Within ML-DFT-r2SCAN, orthorhombic Y6Mg3B16Pd3 (Imma) is found to have an optical reflectivity R at 450 nm of 43 %.

Zn3BeS4 (I-42m) was studied in ML-DFT-r2SCAN, where its k²_max (thickness-shear mode) equals 0 %.

trigonal CsPt(N3)4 (P3121) was studied in ML-r2SCAN with spin–orbit coupling, where its spin-splitting coefficient α_CB equals 0.093 eV Å.

EuMn(BO3)2 (R-3) was studied in ML-DFT-r2SCAN, where its maximum on-site magnetic moment equals 6 μB.